Estimates for ideal, clean interfaces

| Formula | Functional | Remark | Work of separation [J/m²] |
|---|---|---|---|
| Ta₂GaC(0001) deposited on VIr₃(110) | surrogate r2SCAN+rVV10 | - | 6.42 |
| Bi₄Se₃(0001) deposited on HfGe₂(010) | surrogate r2SCAN+rVV10 | - | 1.1 |
| Cmcm TiSi2(021) on Fm-3m Co(111) | surrogate r2SCAN+rVV10 | - | 3.68 |
| P63/mmc Cr2AlC(0001) on Pm-3m VTc(110) | surrogate r2SCAN+rVV10 | - | 5.98 |
| TbAs(100) deposited on CaCd₂As₂(101̄1) | surrogate r2SCAN+rVV10 | this method failed a lab check: work of separation | 0.78 |
| MgSiAs₂(110) deposited on Na₂HgO₂(001) | surrogate r2SCAN+rVV10 | - | 0.45 |
| Sc(0001) deposited on α-cristobalite-type SiO₂(001) | surrogate r2SCAN+rVV10 | this method failed a lab check: a work of adhesion's change between two substrates | 3.24 |
| P63/mmc MgMoN2(0001) on P4bm Ba2TiSi2O8(100) | surrogate r2SCAN+rVV10 | - | 1.59 |
| CuSe₂(010) deposited on Re(0001) | surrogate r2SCAN+rVV10 | - | 2.43 |
| VN(100) deposited on PdSb₂(100) | surrogate r2SCAN+rVV10 | - | 1.13 |
| BaBiO₃(111) deposited on AlSb(110) | surrogate r2SCAN+rVV10 | - | 2.35 |
| I4/mcm W2B(211) on Cmcm YGe(010) | surrogate r2SCAN+rVV10 | - | 3.53 |
| Ni₃P(110) deposited on Hf₂Si(211) | surrogate r2SCAN+rVV10 | - | 3.63 |
| SrPd₅(0001) deposited on Fe₃Si(100) | surrogate r2SCAN+rVV10 | - | 4.47 |
| CuTe(001) deposited on MnGa(001) | surrogate r2SCAN+rVV10 | - | 1.62 |
| SbI₃(101̄1) deposited on Cs₂ZrCl₆(100) | surrogate r2SCAN+rVV10 | - | 0.2 |
| Pt3Sn(111) on C-ended WC(0001) (tungsten carbide structure) | surrogate r2SCAN+rVV10 | this method has passed no lab check, and failed one on pairs that react | 4.14 |
| Be(101̄1) deposited on Mg(101̄0) | surrogate r2SCAN+rVV10 | - | 1.78 |
| Ta(110) on TiO2(001) (anatase structure) | surrogate r2SCAN+rVV10 | this method failed a lab check: a work of adhesion's change between two substrates | 2.7 |
| F-43m ZnS(110) on Pm-3m KTaO3(110) | surrogate r2SCAN+rVV10 | - | 0.98 |
| LuTaO₄(010) deposited on BaGeF₆(101̄0) | surrogate r2SCAN+rVV10 | - | 0.64 |
| TiH₂(101) deposited on CuScO₂(112̄2) | surrogate r2SCAN+rVV10 | this method failed a lab check: work of separation | 1.69 |
| PtCoO₂(011̄2) deposited on SrN₆(001) | surrogate r2SCAN+rVV10 | this method failed a lab check: work of separation | 0.76 |
| P63/mmc NbSe2(0001) on Cmmm BiTi8O7(010) | surrogate r2SCAN+rVV10 | - | 1.33 |